Surrogate-model predictions

Compound; Functional; Remark; Result
cubic SrMg(111) grown on hexagonal Al5C3N(0001); ML-predicted r2SCAN+rVV10; this method failed a lab check: work of separation; work of separation (WoS) 1.1 J m⁻²
cubic Ti2C(100) grown on tetragonal MgSiAs2(101); ML-predicted r2SCAN+rVV10; this method failed a lab check: work of separation; work of separation (WoS) 2.25 J m⁻²
1:2 ordered perovskite Ba3MgNb2O9(11-20) grown on cubic ZrO2(110); ML-predicted r2SCAN+rVV10; -; work of separation (WoS) 1.41 J m⁻²
cubic AlAs(100) grown on tetragonal ZnP2(001); ML-predicted r2SCAN+rVV10; -; work of separation (WoS) 1.03 J m⁻²
P63/m Si3N4(10-10) on P-421m BaSe3(101); ML-predicted r2SCAN+rVV10; -; work of separation (WoS) 1.45 J m⁻²
hexagonal Re(10-11) grown on hexagonal HfB2(11-20); ML-predicted r2SCAN+rVV10; -; work of separation (WoS) 5.29 J m⁻²
Ni2Si(210) (Co2Si structure) covered by CoAl(110); ML-predicted r2SCAN+rVV10; this method has passed no lab check, and failed one on pairs that react; interfacial cleavage energy 3.87 J m⁻²
cubic YPd3(100) grown on hexagonal Co(10-10); ML-predicted r2SCAN+rVV10; -; work of separation (WoS) 3.4 J m⁻²
LaOCl(001) (matlockite structure) covered by Re(0001); ML-predicted r2SCAN+rVV10; this method failed a lab check: a work of adhesion's change between two substrates; interfacial cleavage energy 0.62 J m⁻²
body-centered cubic Mo(100) grown on hexagonal GaN(10-10); ML-predicted r2SCAN+rVV10; this method failed a lab check: work of separation; work of separation (WoS) 2.95 J m⁻²
orthorhombic CaTi2O4(001) grown on orthorhombic Ir2Si(001); ML-predicted r2SCAN+rVV10; -; work of separation (WoS) 2.11 J m⁻²
KCl(110) (rock salt structure) covered by Ag(111); ML-predicted r2SCAN+rVV10; this method failed a lab check: a work of adhesion's change between two substrates; interfacial cleavage energy 0.43 J m⁻²
cubic ZrRh3(100) grown on rhombohedral Bi4Te3(10-11); ML-predicted r2SCAN+rVV10; this method failed a lab check: work of separation; work of separation (WoS) 2.81 J m⁻²
β-BeO2H2(101) grown on hexagonal MoTe2(0001); ML-predicted r2SCAN+rVV10; -; work of separation (WoS) 0.21 J m⁻²
hexagonal TaS2(0001) grown on cubic NbO(100); ML-predicted r2SCAN+rVV10; -; work of separation (WoS) 2.66 J m⁻²
P4/mmm CoPt(001) on F-43m ZnSe(111)A; ML-predicted r2SCAN+rVV10; this method failed a lab check: work of separation; work of separation (WoS) 1.95 J m⁻²
P-4m2 AlGaAs2(112) [zincblende (110)] on I41/amd TiO2(112); ML-predicted r2SCAN+rVV10; -; work of separation (WoS) 0.61 J m⁻²
rhombohedral SrSn2As2(0001) grown on hexagonal Nd(0001); ML-predicted r2SCAN+rVV10; -; work of separation (WoS) 1.41 J m⁻²
body-centered cubic W(100) grown on B2 YbIn(100); ML-predicted r2SCAN+rVV10; -; work of separation (WoS) 3.43 J m⁻²
defect chalcopyrite ZnIn2Se4(100) grown on tetragonal ZnGa2Te4(100); ML-predicted r2SCAN+rVV10; -; work of separation (WoS) 0.83 J m⁻²
orthorhombic Sb2Se3(101) grown on rhombohedral Cs2O(10-14); ML-predicted r2SCAN+rVV10; -; work of separation (WoS) 0.46 J m⁻²
rhombohedral AlF3(01-12) grown on cubic ErAuSn(110); ML-predicted r2SCAN+rVV10; -; work of separation (WoS) 0.96 J m⁻²
cubic TmAu(111) grown on TiSi2(001) [Fddd]; ML-predicted r2SCAN+rVV10; -; work of separation (WoS) 2.75 J m⁻²
Pnma IrSi(101) on R-3m Y2C(10-14); ML-predicted r2SCAN+rVV10; -; work of separation (WoS) 2.81 J m⁻²
cubic FeCo(110) grown on body-centered cubic Ta(110); ML-predicted r2SCAN+rVV10; -; work of separation (WoS) 5.23 J m⁻²
B2 NdCd(100) grown on hexagonal LaGa2(10-12); ML-predicted r2SCAN+rVV10; -; work of separation (WoS) 2.28 J m⁻²
P-3m1 Co2AlSi2(11-20) on P63/mcm Sc5Si3(10-10); ML-predicted r2SCAN+rVV10; -; work of separation (WoS) 3.41 J m⁻²
cubic Sr3SnO(110) grown on t-ZrO2(100); ML-predicted r2SCAN+rVV10; this method failed a lab check: work of separation; work of separation (WoS) 1.29 J m⁻²
hexagonal Co(0001) grown on tetragonal BaMoO4(101); ML-predicted r2SCAN+rVV10; this method failed a lab check: work of separation; work of separation (WoS) 0.6 J m⁻²
B32 LiGa(100) grown on 3R-CuCrO2(1-102); ML-predicted r2SCAN+rVV10; this method failed a lab check: work of separation; work of separation (WoS) 1.29 J m⁻²
tetragonal Pt3Ge(101) grown on orthorhombic CuTe(001); ML-predicted r2SCAN+rVV10; -; work of separation (WoS) 0.91 J m⁻²
tetragonal TaAs(001) grown on ζ-Fe2N-type W2C(111); ML-predicted r2SCAN+rVV10; -; work of separation (WoS) 4.48 J m⁻²